Machine-learning estimates, not calculations

compound & symmetry & system & theory & remark & result \\
\hline
zinc-blende GaP & F-43m & Mg on Ga's site next to Se on P's site & ML-estimated HSE06 & - & binding energy (positive if they attract) (Fermi level at the valence band's top) 0.67 eV \\
MgO & Fm-3m & F on O's site next to Ni on Mg's site & ML-HSE06 & shallow levels aren't counted & transition level above valence band (+2/+1) 0.74 eV \\
InGaZnO4 & P2/m & Si on Zn's site next to a vacancy of Zn, an ordered alloy & estimated HSE06 & shallow levels aren't counted & transition level above valence band (+2/+1) 0.59 eV \\
cubic indium oxide & - & complex of a Sn dopant on an In site and a Be dopant on an In site & ML-estimated HSE06 & - & binding energy (positive if they attract) (between neutral defects) 1.89 eV \\
diamond cubic silicon & - & complex of N at an interstitial site and Au at a substitutional site & ML-estimated HSE06 & shallow levels aren't counted & transition level above valence band (0/-1) 0.73 eV \\
rhombohedral yttrium oxyfluoride & - & migration of the Si interstitial, q=0 & ML-r2SCAN & - & migration barrier 1.46 eV \\
4H-silicon carbide & - & complex of Ni at an interstitial site and a Ti dopant on a Si site & ML-predicted HSE06 & - & binding energy (positive if they attract) (between neutral defects) 0.55 eV \\
anatase TiO2 & I41/amd & N on O's site next to Sb on Ti's site & ML-estimated HSE06 & - & binding energy (positive if they attract) (N_O(-1) + Sb_Ti(+1) → N_O–Sb_Ti(0)) 0.28 eV \\
bixbyite yttrium oxide & - & complex of a Mg dopant on an Y site and a Ca dopant on an Y site & ML-predicted HSE06 & shallow levels aren't counted & transition level above valence band (+1/0) 0.66 eV \\
tetragonal rutile tin dioxide & - & complex of N at an interstitial site and H at an interstitial site & estimated HSE06 & shallow levels aren't counted & transition level above valence band (+2/0) 1.39 eV \\
monoclinic hafnium oxide & P2$_{1}$/c & complex of Co at an interstitial site and a C dopant on an O site & estimated HSE06 & shallow levels aren't counted & transition level above valence band (-1/-2) 4.91 eV \\
fcc gold & - & diffusion of the $\mathrm{Fe_{Au}}$-$\mathrm{Vac_{Au}}$ complex & estimated r2SCAN & - & migration barrier 0.6 eV \\
low quartz (silica) & - & complex of C at an interstitial site and a Ga dopant on a Si site & surrogate HSE06 & - & binding energy (positive if they attract) (Ga_Si(-1) + C_i(-2) → Ga_Si–C_i(-3)) -1.09 eV \\
2H-MoS2 & P63/mmc & La on Mo's site next to O on S's site & ML-estimated HSE06 & shallow levels aren't counted & transition level below conduction band (0/-1) 1.13 eV \\
cubic calcium fluoride & - & complex of a F vacancy defect and an Al dopant on a Ca site & ML-estimated HSE06 & shallow levels aren't counted & transition level above valence band (+1/0) 7.69 eV \\
β-Si3N4 & P63/m & C on Si's site next to Y on Si's site & estimated HSE06 & - & binding energy (positive if they attract) (C_Si(0) + Y_Si(0) → C_Si–Y_Si(0)) 1.55 eV \\
ordered Hf$_{0.5}$Zr$_{0.5}$O$_{2}$ & Pc & complex of a Mg dopant on a Zr site and a Ge dopant on a Hf site, modeled as an ordered alloy & estimated HSE06 & - & binding energy (positive if they attract) (Ge_Hf(0) + Mg_Zr(0) → Ge_Hf–Mg_Zr(0)) 0.79 eV \\
wurtzite GaN & P63mc & F on N's site next to Sn on Ga's site & estimated HSE06 & shallow levels aren't counted & transition level above valence band (+3/+1) 1.44 eV \\
diamond-cubic germanium & - & complex of vanadium at an interstitial site and Sb at a substitutional site & ML-estimated HSE06 & - & binding energy (positive if they attract) (Fermi level at mid-gap) -0.12 eV \\
boron nitride (BN) & F$\bar{4}$3m & complex of Li at an interstitial site and a Sr dopant on a B site & ML-HSE06 & - & binding energy (positive if they attract) (Sr_B(0) + Li_i(+1) → Sr_B–Li_i(+1)) 1.21 eV \\
monoclinic ZrO2 & P21/c & vacancy of Zr next to interstitial Na & ML-predicted HSE06 & - & binding energy (positive if they attract) (v_Zr(0) + Na_i(+1) → v_Zr–Na_i(+1)) 1.68 eV \\
wurtzite ZnO & P63mc & N on O's site next to interstitial Fe & estimated HSE06 & - & binding energy (positive if they attract) (N_O(-1) + Fe_i(+1) → N_O–Fe_i(0)) 0.96 eV \\
garnet YAG & - & migration of the Cr interstitial, q=+3 & estimated r2SCAN & - & migration barrier 1.08 eV \\
wurtzite aluminum nitride & - & complex of a Re dopant on an Al site and a Ga dopant on an Al site & surrogate HSE06 & - & binding energy (positive if they attract) (Ga_Al(0) + Re_Al(+3) → Ga_Al–Re_Al(+3)) -0.13 eV \\
α-Al2O3 & R-3c & Fe on Al's site next to a vacancy of O & ML-estimated HSE06 & shallow levels aren't counted & transition level below conduction band (-1/-2) 1.04 eV \\
fluorite-type cobalt disilicide & - & diffusion of the $\mathrm{Mn_{Si}}$-$\mathrm{Vac_{Si}}$ complex & ML-predicted r2SCAN & - & migration barrier 1.93 eV \\
zinc-blende gallium arsenide & - & complex of antisite Ga on the As sublattice and a C dopant on an As site & estimated HSE06 & - & binding energy (positive if they attract) (between neutral defects) 0.67 eV \\
α-quartz germanium dioxide & - & migration of the W interstitial, q=+1 & ML-estimated r2SCAN & - & migration barrier 1.28 eV \\
zinc-blende Si$_{0.5}$Ge$_{0.5}$ & - & complex of a Pt dopant on a Si site and a Pt dopant on a Ge site, modeled as an ordered alloy & estimated HSE06 & shallow levels aren't counted & transition level above valence band (+1/0) 0.06 eV \\
bcc niobium & - & diffusion of the $\mathrm{Re_{Nb}}$-$\mathrm{Vac_{Nb}}$ complex & ML-predicted r2SCAN & - & migration barrier 1.73 eV \\
hexagonal lanthanum oxide & - & diffusion of the $\mathrm{P_{O}}$-$\mathrm{Vac_{O}}$ complex, q=-1 & estimated r2SCAN & - & migration barrier 2.76 eV \\
zinc-blende indium phosphide & - & complex of Ni at an interstitial site and a Si dopant on an In site & estimated HSE06 & - & binding energy (positive if they attract) (Si_In(+1) + Ni_i(+1) → Si_In–Ni_i(+2)) -0.24 eV \\